These calculated values have been blurred a little, so none is exact

{"compound": "monoclinic zirconium(IV) oxide", "space_group": "P2_1/c", "system": "gallium dopant on a zirconium site complexed with a fluorine dopant on an oxygen site", "method": "approximate hybrid DFT (HSE06)", "complex binding energy for F_O• + Ga_Zr′ → (F_O-Ga_Zr)× (positive = bound) [eV]": 0.81}
{"compound": "4H-carborundum", "system": "oxygen interstitial complexed with a scandium dopant on a silicon site", "method": "approximate hybrid DFT (HSE06)", "complex binding energy for Sc_Si× + O_i• → (Sc_Si-O_i)• (positive = bound) [eV]": 1.21}
{"compound": "ordered Hf0.5Zr0.5O2", "space_group": "Pc", "system": "hafnium-site vacancy complexed with a tantalum dopant on a hafnium site, alloy with ordered site occupancy", "method": "approximate hybrid DFT (HSE06)", "remark": "the host may rearrange around Ta_Hf–v_Hf(+1); v_Hf(0) can rearrange into a lower defect; the host may rearrange around v_Hf(0); v_Hf can rearrange into a lower defect", "complex binding energy for Ta_Hf• + V_Hf× → (Ta_Hf-V_Hf)• (positive = bound) [eV]": 0.2}
{"compound": "bixbyite In2O3", "space_group": "Ia-3", "system": "Ga on In's site next to a vacancy of In", "method": "approximate hybrid DFT (HSE06)", "complex binding energy for neutral pair from neutral constituents (positive = bound) [eV]": 0.19}